Properties predicted by machine learning for known or invented materials.

- GaN–Zn0.6Ti0.4O1.4 interface: ML-r²SCAN with hybrid band edges (remark: a learned potential made the glass; this method failed a lab check) electron barrier 0.93 eV
- amorphous Ti57Ta25Zr18 oxide: ML-r²SCAN+rVV10 (remark: a learned potential made the glass) Young's modulus 116 GPa
- yttrium hafnium zirconium nitride (YHf2ZrN5) (space group Cmcm, No. 63): ML-DFT-r2SCAN bulk modulus 217 GPa
- MgTe–CdSe0.0625Te0.9375 heterointerface on CdTe(001): ML-HSE06 + spin-orbit coupling (remark: this method failed a lab check) hole barrier from the first layer into the second -0.64 eV
- BaGa2GeS6 (space group P1, No. 1): ML-DFT-HSE06 predicted band gap 3.68 eV
- intermetallic Mn2Pd9Bi (space group P4/mmm, No. 123): ML-DFT-r2SCAN formation energy -0.31 eV per atom
- Cd2Cs4GeHfO8 (space group Pm, No. 6): ML-DFT-r2SCAN formation energy -2.01 eV per atom
- amorphous Cu63P29In8: ML-DFT-r2SCAN (remark: a learned potential made the glass) density 6.70 g/cm³